Q: What does ML-r2SCAN with HSE06 band edges give for RhTe on top of Si(111) (remark: this method failed a lab check)?
A: The Φ_Bn is 0.52 eV.

Q: What does ML-HSE06 with spin–orbit coupling give for In0.4375Al0.5Ga0.0625Sb/Al0.875Ga0.125Sb on InP(110) (remark: this method failed a lab check)?
A: The E_v(In₀.₄₃₇₅Al₀.₅Ga₀.₀₆₂₅Sb) - E_v(Al₀.₈₇₅Ga₀.₁₂₅Sb) is 0.32 eV.

Task: estimate the ML-r²SCAN result for the (100) surface plane of TaRuAu₂ [Fm3̄m, No. 225].
Answer: vacuum work function 4.73 eV

Q: What does ML-r2SCAN+rVV10 give for Pm-3m HfRu(111) on P-3m1 NiTe2(0001) (remark: this method failed a lab check)?
A: The separation work is 2.84 J/m².

Task: estimate the ML-r2SCAN+rVV10 result for Gd₃Te₄P₂Au₃ [Amm2, No. 38].
Answer: intraband plasma frequency 2.38 eV

Q: What does ML-r²SCAN give for Ca₂NCl [R3̄m, No. 166]?
A: The estimated electronic band gap is 2.75 eV.

Task: estimate the ML-r2SCAN on a learned potential's paths result for Ir vacancy migration in Ir₃Si₄ [C2/m, No. 12] (path: the easiest).
Answer: migration energy barrier 2.34 eV

Task: estimate the ML-HSE06 with spin–orbit coupling result for the interface of CdTe₀.₇₅S₀.₂₅ with ZnS grown on CdTe(001) (remark: this method failed a lab check).
Answer: E_v(CdS₀.₂₅Te₀.₇₅) - E_v(ZnS) 0.30 eV